an ML model of a dielectric-dependent hybrid + SOC predicts that Ba0.5Sr0.5HfO3/KTa0.5Nb0.5O3 on LaInO3(001) (remark: this method failed a lab check) has a hole barrier from Ba$_{0.5}$Sr$_{0.5}$HfO$_{3}$ into KTa$_{0.5}$Nb$_{0.5}$O$_{3}$ of -0.53 eV. an ML model of a dielectric-dependent hybrid + SOC predicts that a β-Al$_{0.75}$In$_{0.5}$Ga$_{0.75}$O$_{3}$/β-(Al$_{0.125}$Ga$_{0.875}$)$_{2}$O$_{3}$ heterostructure, (001) orientation, at the in-plane lattice constant of β-In$_{0.5}$Ga$_{1.5}$O$_{3}$ (remark: this method failed a lab check) has a hole barrier from β-Al$_{0.75}$In$_{0.5}$Ga$_{0.75}$O$_{3}$ into β-Al$_{0.25}$Ga$_{1.75}$O$_{3}$ of -0.03 eV. an ML model of a dielectric-dependent hybrid + SOC gives a β-AlGaO$_{3}$/β-Ga$_{2}$O$_{3}$ heterostructure, (001) orientation, at the in-plane lattice constant of β-Al$_{0.5}$Ga$_{1.5}$O$_{3}$ (remark: this method failed a lab check) a hole barrier from β-AlGaO$_{3}$ into β-Ga$_{2}$O$_{3}$ of -0.11 eV. an ML model of a dielectric-dependent hybrid + SOC gives a sodium antimonate/BiLuO$_{3}$ heterostructure, (001) orientation, at the in-plane lattice constant of KTa$_{0.5}$Nb$_{0.5}$O$_{3}$ (remark: this method failed a lab check) a hole barrier from NaSbO$_{3}$ into BiLuO$_{3}$ of -1.64 eV. an ML model of a dielectric-dependent hybrid + SOC gives a lanthanum scandate/CaHf$_{0.5}$Ti$_{0.5}$O$_{3}$ heterostructure, (001) orientation, at the in-plane lattice constant of PrScO$_{3}$ (remark: this method failed a lab check) a hole barrier from LaScO$_{3}$ into CaHf$_{0.5}$Ti$_{0.5}$O$_{3}$ of 0.17 eV. an ML model of a dielectric-dependent hybrid + SOC gives K0.5Na0.5TaO3/PbTiO3 on KNbO3(001) (remark: this method failed a lab check) a hole barrier from K$_{0.5}$Na$_{0.5}$TaO$_{3}$ into PbTiO$_{3}$ of -1.20 eV. an ML model of a dielectric-dependent hybrid + SOC predicts that Ba0.5Sr0.5Hf0.75Ti0.25O3/KNbO3 on GdScO3(001) (remark: this method failed a lab check) has a hole barrier from Ba$_{0.5}$Sr$_{0.5}$Hf$_{0.75}$Ti$_{0.25}$O$_{3}$ into KNbO$_{3}$ of -0.23 eV. an ML model of a dielectric-dependent hybrid + SOC gives a Ba$_{0.5}$Pb$_{0.5}$ZrO$_{3}$/La$_{0.5}$Bi$_{0.5}$Al$_{0.25}$Sc$_{0.75}$O$_{3}$ heterostructure, (001) orientation, at the in-plane lattice constant of LaAl$_{0.25}$Sc$_{0.75}$O$_{3}$ (remark: this method failed a lab check) a hole barrier from Ba$_{0.5}$Pb$_{0.5}$ZrO$_{3}$ into La$_{0.5}$Bi$_{0.5}$Al$_{0.25}$Sc$_{0.75}$O$_{3}$ of -0.10 eV. an ML model of a dielectric-dependent hybrid + SOC gives a Ba$_{0.5}$Sr$_{0.5}$HfO$_{3}$/lanthanum scandate heterostructure, (001) orientation, at the in-plane lattice constant of LaYO$_{3}$ (remark: this method failed a lab check) a hole barrier from Ba$_{0.5}$Sr$_{0.5}$HfO$_{3}$ into LaScO$_{3}$ of -0.42 eV. an ML model of a dielectric-dependent hybrid + SOC gives a K$_{0.5}$Na$_{0.5}$TaO$_{3}$/Y$_{0.5}$Bi$_{0.5}$Al$_{0.25}$Lu$_{0.75}$O$_{3}$ heterostructure, (001) orientation, at the in-plane lattice constant of BaSn$_{0.5}$Ge$_{0.5}$O$_{3}$ (remark: this method failed a lab check) a hole barrier from K$_{0.5}$Na$_{0.5}$TaO$_{3}$ into Y$_{0.5}$Bi$_{0.5}$Al$_{0.25}$Lu$_{0.75}$O$_{3}$ of -1.12 eV. an ML model of a dielectric-dependent hybrid + SOC predicts that β-Al1.25Ga0.75O3/β-Al1.5Ga0.5O3 on β-Ga2O3(−201) (remark: this method failed a lab check) has a hole barrier from β-Al$_{1.25}$Ga$_{0.75}$O$_{3}$ into β-Al$_{1.5}$Ga$_{0.5}$O$_{3}$ of 0.08 eV. an ML model of a dielectric-dependent hybrid + SOC gives a strontium titanate/KNb$_{0.5}$Sb$_{0.5}$O$_{3}$ heterostructure, (001) orientation, at the in-plane lattice constant of AgNbO$_{3}$ (remark: this method failed a lab check) a hole barrier from SrTiO$_{3}$ into KNb$_{0.5}$Sb$_{0.5}$O$_{3}$ of 0.70 eV.